Crystal & Method & Remark & Predicted Tauc gap [eV] \\
\hline
a-Te$_{0.57}$Ge$_{0.23}$Se$_{0.11}$In$_{0.09}$ & ML-r2SCAN with HSE06's shift & a learned potential made the glass; this method failed a lab check & 0.7 \\
amorphous Nb42Ca30Si28 oxide & ML-r2SCAN with HSE06's shift & a learned potential made the glass; this method failed a lab check & 4.6 \\
a-S$_{0.58}$Ga$_{0.42}$ & ML-r2SCAN with HSE06's shift & a learned potential made the glass; this method failed a lab check & 2.5 \\
amorphous Al89Fe11 oxide & ML-r2SCAN with HSE06's shift & a learned potential made the glass; this method failed a lab check & 4.4 \\
a-Se$_{0.51}$Al$_{0.3}$S$_{0.19}$ & ML-r2SCAN with HSE06's shift & a learned potential made the glass; this method failed a lab check & 2.2 \\
a-Si$_{0.57}$Ge$_{0.36}$P$_{0.07}$ & ML-r2SCAN with HSE06's shift & a learned potential made the glass; this method failed a lab check & 1.1 \\
amorphous silicon zirconium oxynitride (Si$_{0.76}$Zr$_{0.24}$O$_{1.455}$N$_{0.364}$) & ML-r2SCAN with HSE06's shift & a learned potential made the glass; this method failed a lab check & 4.4 \\
a-Si$_{0.85}$La$_{0.15}$O$_{x}$ & ML-r2SCAN with HSE06's shift & a learned potential made the glass; this method failed a lab check & 6.6 \\
a-La$_{0.75}$Ge$_{0.09}$Hf$_{0.09}$Zr$_{0.07}$O$_{1.63}$ & ML-r2SCAN with HSE06's shift & a learned potential made the glass; this method failed a lab check & 5.1 \\
a-Al$_{0.85}$Zn$_{0.15}$O$_{x}$ & ML-r2SCAN with HSE06's shift & a learned potential made the glass; this method failed a lab check & 4.7 \\
a-As$_{0.42}$Se$_{0.25}$Te$_{0.19}$Si$_{0.14}$ & ML-r2SCAN with HSE06's shift & a learned potential made the glass; this method failed a lab check & 1.2 \\
a-Sb$_{0.38}$Ge$_{0.26}$S$_{0.18}$Se$_{0.18}$ & ML-r2SCAN with HSE06's shift & a learned potential made the glass; this method failed a lab check & 0.5 \\